Surrogate-model predictions

ML-predicted r²SCAN+rVV10 run on ScB2(10-11) (P6/mmm)/TiIr3(110) (Pm-3m) junction finished: work of separation = 4.54 J/m²
ML-predicted r²SCAN+rVV10 run on Im-3m Cs(100) on R-3m CuGaO2(01-12) (remark: this method failed a lab check: work of separation) finished: work of separation = 0.68 J/m²
ML-predicted r²SCAN+rVV10 run on CdSnP2(101) (I-42d)/Ca2SnO4(010) (Pbam) junction finished: work of separation = 1.19 J/m²
ML-predicted r²SCAN+rVV10 run on Pt2Si(101) (I4/mmm)/HfSe3(101) (P21/m) junction (remark: this method failed a lab check: work of separation) finished: work of separation = 1.03 J/m²